Approximate values from a learned model for possibly hypothetical materials.

Ga5P3O2Te [Pmm2] by ML-DFT (r2SCAN) => absolute value of the hydrostatic piezoelectric charge coefficient 2.25 pC/N